| formula | space group | theory | average interband ε₂ between 800 and 2500 nm |
|---|---|---|---|
| Ba2Ga15Sn9Au4 | P-4m2 | ML-r²SCAN | 55.1 |
| CaCu4Sb12 | Im-3 | ML-r²SCAN | 55.2 |